crystal	functional	remark	Young's modulus E [GPa]
amorphous Si87La8Sr5 oxide	ML-r²SCAN+rVV10	a learned potential made the glass	64
Co₀.₇₅Zr₀.₂W₀.₀₅ metallic glass	ML-DFT-r2SCAN	a learned potential made the glass; the modulus is about 15% above a fully relaxed glass's	137
amorphous niobium hafnium oxynitride (Hf/(Nb+Hf) = 0.3, N/(N+O) = 0.1)	ML-r²SCAN+rVV10	a learned potential made the glass	101
a-Ge₀.₅₅Se₀.₁₁S₀.₃₄	ML-r²SCAN+rVV10	a learned potential made the glass	39.7